Within ML-DFT-r2SCAN, amorphous Si64Zn23B13 oxide (remark: a learned potential made the glass) is found to have a static dielectric constant of 5.10.

Within ML-r²SCAN+U+rVV10, rhombohedral MnLi3Na4SeBr11 (space group R-3m, rhombohedral) is found to have a mean electron mass of 2.15 electron masses.